Neural-network predictions for possibly hypothetical materials (not calculations):

MgZnO2 (P3m1), C on O's site by ML-r2SCAN with HSE06 band edges (remark: further charges may be stable) => transition level above valence band (+1/0) 1.72 eV
Cd2SeS (P3m1), interstitial H by ML-DD-RSH-CAM (remark: further charges may be stable) => transition level above valence band (+1/0) 2.22 eV
CdV2O6 (C2/m), Ti on V's site by ML-HSE06 hybrid DFT (remark: further charges may be stable) => transition level above valence band (+1/0) 0.94 eV
GaSO3Cl2F (#2), Ga-on-F antisite defect by ML-HSE06 hybrid DFT (remark: further charges may be stable) => transition level above valence band (+1/0) 2.80 eV
BaPdS2 (Cmcm), N on S's site by ML-HSE06 hybrid DFT (remark: further charges may be stable) => transition level above valence band (+1/0) 0.45 eV
Mg6Se5S (#12), S-site Br by ML-r2SCAN with HSE06 band edges (remark: further charges may be stable) => transition level above valence band (+1/0) 2.81 eV
SrIn2Se4 (#70), In-site Sn by ML-DD-RSH-CAM (remark: further charges may be stable) => transition level above valence band (+1/0) 2.34 eV
AlGa10TeSe13 (C2/c), Cl on Se's site by ML-r2SCAN with HSE06 band edges (remark: further charges may be stable) => transition level above valence band (+1/0) 1.22 eV